formula  symmetry  functional  m_h* [m₀]
BeSb2F12  P1  ML-r2SCAN+rVV10  27.0
orthorhombic Sr2HCl2F  I222  ML-r2SCAN  4.6
monoclinic (NH4)2GaF5  C2/c  ML-r2SCAN+rVV10  10.2
tetragonal RbMg4Bi2Sb  P4/mmm  ML-r2SCAN+rVV10  0.55
triclinic Ag3(AsO4)2  P1  ML-r2SCAN  3.8
cubic Gd2Zr18Fe3Cl46  Pm-3n  ML-r2SCAN+rVV10  4.6
rhombohedral Cs3ZnMn2Cl9  R3m  ML-r2SCAN+U+rVV10  4.6
BaRhIrP2  P3221  ML-r2SCAN  0.75
hexagonal Be2ZnBN3  P6_3/mmc  ML-r2SCAN  1.17
tetragonal LiSrCdInSe4  I-4  ML-r2SCAN  0.79
triclinic Rb21SrV8F47  P-1  ML-r2SCAN+U  48
tetragonal Gd4Sc3Te5H11  I-4  ML-r2SCAN  0.49
triclinic C30H32Y2O2S2Si2  P-1  ML-r2SCAN+rVV10  6.4
GaPo2Bi3S8  Pban  ML-r2SCAN+rVV10  1.20
rhombohedral FrCsBi2Se4  R3  ML-r2SCAN+rVV10  1.83
monoclinic Sc2Ge2O7  C2/c  ML-r2SCAN  4.7